Properties predicted by machine learning for possibly hypothetical materials (not calculations)

Within ML-PBEsol+U, monoclinic ZnMnTiP3S12 in Cc, #9 is found to have an ionic dielectric constant of 4.7.

Within ML-r2SCAN+rVV10 with HSE06 band edges, MoSe2 (0001) with a GaSb (110) overlayer is found to have a CBM of GaSb relative to MoSe2 of -0.05 eV.

Within ML-r2SCAN, rhombohedral SnCuS2 in R-3m, #166 is found to have a 400–700 nm absorption cross section per volume of a sphere in water in the small-particle limit of 10.1 μm²/μm³.

Within ML-r2SCAN, monoclinic Ru5TiNb4 in C2/m, #12 is found to have a maximum plasma frequency of 4.19 eV.

Within ML-r2SCAN+U, the (1 0 0) facet of orthorhombic TiSrO3 in Pnma, #62 is found to have an estimated surface band gap of 2.44 eV.

MnPdRh in Cm was studied in ML-r2SCAN, where its average sound velocity equals 2.97 km s⁻¹.

Within ML-r2SCAN, CaZr2Bi3As3 in C2 is found to have a zero-point vibrational energy of 23.9 meV atom⁻¹.

Within ML-r2SCAN+U+rVV10, orthorhombic CaK2Br2Cl2 in Cmmm, #65 is found to have a c-axis electron effective mass of 0.43 m_0.

triclinic Si16H12N2S2 in P1, #1 was studied in ML-r2SCAN+rVV10, where its atomisation energy per atom equals 3.90 eV atom⁻¹.

Within ML-r2SCAN + SOC, RuSnTe in P213 is found to have a r²SCAN bandgap including SOC of 0.30 eV.

Within ML-r2SCAN+rVV10, trigonal K3SeS2 in P321, #150 is found to have an atomisation energy per atom of 3.02 eV atom⁻¹.

Within ML-r2SCAN+U, monoclinic W4NiMn3O14 in C2/c, #15 is found to have a pressure coefficient of the band gap dE_g/dP of -16 meV/GPa.

Within ML-r2SCAN shifted to the HSE06 gap, triclinic BiNb2Sr2RbO9 in P1, #1 is found to have an ideal solar cell efficiency for a 0.5 μm thick absorber with direct absorption only of 0.0 %.

Within ML-r2SCAN, Hf3Pd12Co in P4/mmm is found to have a 650 nm reflectance of 55.6 %.

triclinic Fe2MgBa2B2As4O18 in P-1, #2 was studied in ML-r2SCAN+U shifted to the HSE06 gap, where its estimated absorption threshold measured from the band-gap energy equals 1.490 eV.

Within ML-r2SCAN, tetragonal MnCd2GeN in P4/mmm, #123 is found to have a spectral width of the hyperbolic regime of 0.000 eV.

Within ML-r2SCAN, monoclinic Co2Be2Mn3Sc in Cm, #8 is found to have a density of states at the Fermi energy including spin-orbit interaction of 0.476 per eV per atom.

Within ML-r2SCAN+rVV10 and r2SCAN, NaIn4GaTe8 in P-42m is found to have a maximum shear piezoelectric response d_shear of 11.5 pC/N.

tetragonal Mg2YTlF8 in I422, #97 was studied in ML-r2SCAN shifted to the HSE06 gap, where its energy at which direct absorption first reaches 10 per micrometre equals 6.68 eV.

Within ML-r2SCAN, hexagonal Sn2V3Sb in P6/mmm, #191 is found to have a 550 nm reflectance of 46.4 %.

Within ML-r2SCAN, orthorhombic Ru2Pd9Ir3Ga3Ba25 in Pnnm, #58 is found to have a current spin polarization of -6 %.

triclinic C9H11BrP2S in P-1, #2 was studied in ML-r2SCAN+rVV10, where its volume equals 11.6 Å3/atom.

rhombohedral NiLa2Y in R3m, #160 was studied in ML-r2SCAN, where its 650 nm reflectance equals 59.8 %.

Within ML-r2SCAN+rVV10, Al2O3-MgO glass (41.8 mol% Al2O3, balance MgO) (remark: a learned potential made the glass) is found to have a mean bond distance of 1.893 Å.

CaPtBi in Pnma was studied in ML-r2SCAN, where its lowest plasmon frequency equals 12.5 eV.

Within ML-r2SCAN, hexagonal Th2CAs in P63/mmc, #194 is found to have a DOS(E_F) of 0.488 per eV per atom.

Within ML-r2SCAN, tetragonal Pd2AgGa3In6Y6 in P4mm, #99 is found to have a real permittivity ε′ at 633 nm of -1.2.

tetragonal SnAl2Mg5 in I4/mcm, #140 was studied in ML-r2SCAN, where its 650 nm reflectance equals 74.9 %.

Within ML-r2SCAN, Hf2VFe3S3 in P4/nmm is found to have a width of the widest forbidden frequency range between phonon bands of 19 1/cm.

Sc6IrO12 in R-3 was studied in ML-r2SCAN, where its vibrational free energy at 50 K equals 69.4 meV atom⁻¹.

Within ML-r2SCAN+U, hexagonal Mo3Cu2O8 in P63mc, #186 is found to have an effective g_33 along the optimum direction of 22 mV m/N.

Within ML-r2SCAN+rVV10, tetragonal CrCsSe2 in I-42m, #121 is found to have a hole density-of-states effective mass of 4.0 m_0.